{"formula": "Ni2PtSc6", "sg": "Immm", "case": "(010) surface", "xc": "ML-DFT-r2SCAN", "adsorption energy of COOH by r2SCAN [eV]": -3.39}
{"formula": "Re deposited on O-terminated diamond(110)", "xc": "ML-DFT-r2SCAN", "interface energy [J/m²]": 0.67}
{"formula": "tetragonal Ca4As2O(001)/Mn5Si3-type Y5Si3(0001) junction", "xc": "ML-r²SCAN+rVV10", "remark": "this method failed a lab check", "work of separation [J/m²]": 1.39}
{"formula": "Cr3W/a-Al2O3, with 4.5 O/nm² at the interface", "xc": "ML-DFT-r2SCAN", "remark": "a learned potential made the glass; this method failed a lab check", "effective work function [eV]": 4.46}